compound; space group; functional; remark; result
In0.375Ga0.625As0.25Sb0.75/InAsSb (Sb content 25%) on a (110) AlSb substrate; -; ML-HSE06+SOC; this method failed a lab check; E_c(InAs0.75Sb0.25) - E_c(In0.375Ga0.625As0.25Sb0.75) -0.43 eV
CuInTeS4; I-4, tetragonal; ML-r2SCAN+rVV10; -; predicted VBM–CBM gap 1.04 eV
barium gallium oxide BaGa8O10; Cc, monoclinic; ML-r2SCAN+U; -; ΔH_f -2.01 eV atom⁻¹
non-crystalline 44In2O3-30Al2O3-26Ga2O3 (mol%); -; ML-r2SCAN+rVV10; a learned potential made the glass; formation energy E_f -2.26 eV atom⁻¹